Values estimated by a neural network

We ran ML-r2SCAN on ReOs₃O₁₂ [C222₁] and found that its shear modulus is 69 GPa. When Na₂SO₃ [P2₁/c] is calculated with ML-r2SCAN, the static permittivity is 6.3. We ran an ML model of a dielectric-dependent hybrid with spin–orbit coupling on the interface of SrSnO₃ with Pb₀.₅Ba₀.₅HfO₃, (001) orientation, at the in-plane lattice constant of Ba₀.₅Sr₀.₅TiO₃ (remark: this method failed a lab check) and found that its hole barrier from the first layer into the second is -1.2 eV. We ran ML-r2SCAN+rVV10 on Li6LaScTe6 [C222] and found that its bulk modulus is 32 GPa. We ran ML-r2SCAN on CuSe2 on ZnS(001) and found that its interface energy is 0.6 J/m². We ran ML-r2SCAN+rVV10 with HSE06 band edges on I4/mcm TiSb2(101) on Immm K2PtS2(011) (remark: this method failed a lab check) and found that its electron barrier is 0.9 eV. We ran ML-r2SCAN+rVV10 on amorphous Ge60B40 oxynitride with 35% N (remark: a learned potential made the glass) and found that its formation energy is -1.4 eV/atom. When H31C22N5O6 [R3] (at 300 K) is calculated with ML-r2SCAN, the isotopically pure lattice thermal conductivity is 1.2 W/(m K). We ran ML-r2SCAN, quasi-harmonic to first order on In₉B [P1̄] and found that its mean linear thermal expansion at 300 K by r2SCAN is 20 10⁻⁶/K. When V₁₆P₄PdPt₃C₆S₂ [P3m1] is calculated with ML-r2SCAN, the shear modulus is 104 GPa. We ran ML-r2SCAN on amorphous W72B28 oxide (remark: a learned potential made the glass) and found that its static dielectric constant is 9. When AgBiIn₄Se₈ [R3m] is calculated with ML-HSE06, the estimated band gap is 0.1 eV.